{"formula": "NASICON-type Na4Zr2Ge3O12", "xc": "ML-DFT (r2SCAN)", "estimated band gap [eV]": 4.51}
{"formula": "hexagonal RbY2AsTe2", "sg": "P63/mmc", "case": "for T = 300 K", "xc": "ML-r2SCAN+rVV10", "isotopically pure lattice thermal conductivity [W/(m K)]": 3.10}